# A fitted model's guesses for real and hypothetical materials (not first-principles results)

At the ML-r2SCAN and HSE06 level, HgFrF6 (R-3) shows a static dielectric constant κ of 6.7.
According to ML-r2SCANh, monoclinic Sr₃Ga₂As₄ (C2/c, no. 15) has a static dielectric constant κ of 16.8.
According to ML-r2SCAN+U and HSE06, triclinic Ca₂MgAl₂Si₃O₁₂ (P-1, no. 2) has a static dielectric constant κ of 9.4.
According to ML-DFT-r2SCAN, monoclinic C₁₇H₁₂I₂N₂O₂ (C2, no. 5) has a static dielectric constant κ of 4.33.
At the ML-DFT-r2SCAN level, Ca2ZrVO3F7 (Cmm2) shows a static dielectric constant κ of 9.6.
According to ML-r2SCAN and HSE06, trigonal BaTaSbO₆ (P-31c, no. 163) has a static dielectric constant κ of 12.5.
According to ML-r2SCAN+U and HSE06, monoclinic InCoSbO₆ (C2/c, no. 15) has a static dielectric constant κ of 13.8.
According to ML-DFT-r2SCAN, orthorhombic HgTeS₃ (Pnma, no. 62) has a static dielectric constant κ of 24.8.